Values estimated by a neural network for real and hypothetical materials (not simulated directly).

## rhombohedral Ag1 Pd3 Sb8(0001) surface (R-3)
ML-DFT (PBEsol) results
work function: 4.52 eV